These calculated values have been blurred a little, so none is exact

Within approximate HSE06, Ta substituting for Hf next to Y substituting for Hf in m-HfO2 is found to have a binding energy (positive if they attract) (Ta_Hf(+1) + Y_Hf(0) → Ta_Hf–Y_Hf(+1)) of 0.1 eV.